At the ML-r2SCAN+rVV10 level, ML GaS contacted by Rh (110) shows a unrelaxed work of separation of 1.44 J/m².